Machine-learning estimates, not calculations

Crystal; Symmetry; Case; Method; Remark; Result
alpha-quartz SiO2; P3221; C interstitial adjacent to a single Hf atom replacing Si; ML-estimated HSE06; shallow levels aren't counted; thermodynamic charge transition level (+2/+1) from the valence band 2.09 eV
diamond cubic Si; Fd-3m; nearest-neighbour pair of P substituting for Si and one C atom in place of a host Si atom; surrogate HSE06; shallow levels aren't counted; 0/-1 thermodynamic level (from VBM) 0.89 eV
monoclinic HfO2; -; N in place of one O atom paired with a Ni_Hf substitution; ML-predicted HSE06; shallow levels aren't counted; transition level above valence band (+4/+3) 0.39 eV
zinc-blende ZnTe; -; Ti_Zn-Cu_i complex; estimated HSE06; shallow levels aren't counted; ε(+1/0) above the valence band maximum 1.9 eV
MgO; Fm-3m; interstitial Cr next to interstitial Cr; surrogate HSE06; shallow levels aren't counted; transition level above valence band (+6/+4) 1.14 eV
cubic In2O3; -; W on In's site next to interstitial Cu; ML-predicted HSE06; shallow levels aren't counted; +5/+4 level relative to the VBM 0.52 eV
β-Ga2O3; -; Zn_Ga substitution paired with interstitial C; ML-HSE06; shallow levels aren't counted; transition level above valence band (0/-1) 3.83 eV
C; Fd-3m; B on the C site next to an extra, interstitial N atom; surrogate HSE06; shallow levels aren't counted; -1/-2 thermodynamic level (from VBM) 4.53 eV
tetragonal SrTiO3; I4/mcm; complex of a single Na atom replacing Sr and Se substituting for O at nearest-neighbour separation; surrogate HSE06; shallow levels aren't counted; transition level above valence band (+5/+3) 0.72 eV
SiGe, ordered as zinc blende (the real alloy is random); -; C atom occupying a Si site next to Se on the Ge site; ML-predicted HSE06; shallow levels aren't counted; ε(+1/0) above the valence band maximum 0.52 eV
beta-Si3N4; P63/m; complex of lanthanum substituting for silicon and substitutional phosphorus on the silicon sublattice; estimated HSE06; shallow levels aren't counted; +2/+1 level relative to the VBM 0.04 eV
quartz-type GeO2; -; substitutional N on the O site next to Cd substituting for Ge; ML-predicted HSE06; shallow levels aren't counted; transition level above valence band (+3/+2) 0.73 eV
zinc-blende InP; -; interstitial H with the Ga_P substitutional defect as its nearest neighbour; ML-predicted HSE06; shallow levels aren't counted; 0/-1 ionization level above the VBM 0.76 eV
zinc-blende AlAs; F-43m; Be on Al's site next to P on Al's site; surrogate HSE06; shallow levels aren't counted; transition level above valence band (+1/0) 1.43 eV
α-Al2O3; R-3c; complex of Be replacing an Al atom and substitutional N on the O sublattice; ML-estimated HSE06; shallow levels aren't counted; transition level above valence band (+4/+3) 0.6 eV
orthorhombic Si2N2O; -; S at a site normally held by N as a nearest neighbour of substitutional F on the O site; ML-estimated HSE06; shallow levels aren't counted; +2/0 ionization level above the VBM 2.92 eV